Machine-learning estimates (not calculations)

ML-r²SCAN+rVV10 gives amorphous Ta75Si25 oxide (remark: a learned potential made the glass) a density of 6.18 g/cm³.
ML-r²SCAN+rVV10 gives melt-quenched amorphous Sb14S42Se18Te26 (remark: a learned potential made the glass) a density of 4.32 g/cm³.
ML-r²SCAN+rVV10 gives melt-quenched amorphous 28.2B2O3-35.9SiO2-35.9ZrO2 (mol%) (remark: a learned potential made the glass) a density of 3.05 g/cm³.
ML-r²SCAN+rVV10 gives amorphous Hf81Si11Co8 oxide (remark: a learned potential made the glass) a density of 8.50 g/cm³.
ML-r²SCAN+rVV10 gives amorphous La66Zr27Zn7 oxide (remark: a learned potential made the glass) a density of 6.03 g/cm³.
ML-r²SCAN+rVV10 predicts that amorphous Sc34Nb24Cu23Sr19 oxide (remark: a learned potential made the glass) has a density of 4.62 g/cm³.
ML-r²SCAN+rVV10 predicts that melt-quenched amorphous 91GeO2-9HfO2 (mol%) (remark: a learned potential made the glass) has a density of 4.06 g/cm³.
ML-r²SCAN+rVV10 gives melt-quenched amorphous 69.1SiO2-21.2P2O5-9.7MgO (mol%) (remark: a learned potential made the glass) a density of 2.36 g/cm³.
ML-r²SCAN+rVV10 gives melt-quenched amorphous Si26Ge19Se38Te17 (remark: a learned potential made the glass) a density of 4.04 g/cm³.
ML-r²SCAN+rVV10 gives melt-quenched amorphous Ge34In4Se42Al20 (remark: a learned potential made the glass) a density of 4.53 g/cm³.
ML-r²SCAN+rVV10 predicts that amorphous Sn52W29Hf19 oxide (remark: a learned potential made the glass) has a density of 6.86 g/cm³.
ML-r²SCAN+rVV10 predicts that melt-quenched amorphous 66TeO2-24ZrO2-10SiO2 (mol%) (remark: a learned potential made the glass) has a density of 5.10 g/cm³.
ML-r²SCAN+rVV10 predicts that melt-quenched amorphous 96.9ZrO2-3.1Na2O (mol%) (remark: a learned potential made the glass) has a density of 5.39 g/cm³.
ML-r²SCAN+rVV10 gives melt-quenched amorphous Ge15Te67Se18 (remark: a learned potential made the glass) a density of 5.27 g/cm³.
ML-r²SCAN+rVV10 gives melt-quenched amorphous 68.1Ga2O3-31.9SnO2 (mol%) (remark: a learned potential made the glass) a density of 5.62 g/cm³.
ML-r²SCAN+rVV10 gives amorphous Co69Ge21Ga10 oxide (remark: a learned potential made the glass) a density of 5.18 g/cm³.
ML-r²SCAN+rVV10 gives melt-quenched amorphous Sb9Ge6S34Te51 (remark: a learned potential made the glass) a density of 4.74 g/cm³.
ML-r²SCAN+rVV10 predicts that melt-quenched amorphous 48.8SnO2-19Ga2O3-32.1ZnO (mol%) (remark: a learned potential made the glass) has a density of 6.02 g/cm³.
ML-r²SCAN+rVV10 predicts that amorphous Te54Nb25Cu21 oxide (remark: a learned potential made the glass) has a density of 5.23 g/cm³.
ML-r2SCAN meta-GGA gives a-Co37Fe22P30Hf11 (remark: a learned potential made the glass) a density of 8.56 g/cm³.
ML-r²SCAN+rVV10 gives melt-quenched amorphous 83B2O3-11Y2O3-6Al2O3 (mol%) (remark: a learned potential made the glass) a density of 2.50 g/cm³.
ML-r²SCAN+rVV10 gives amorphous Fe71La29 oxide (remark: a learned potential made the glass) a density of 5.66 g/cm³.
ML-r²SCAN+rVV10 predicts that melt-quenched amorphous Sb23P15Te62 (remark: a learned potential made the glass) has a density of 5.52 g/cm³.
ML-r²SCAN+rVV10 predicts that amorphous Ga87Zn5In4Sn4 oxide (remark: a learned potential made the glass) has a density of 5.42 g/cm³.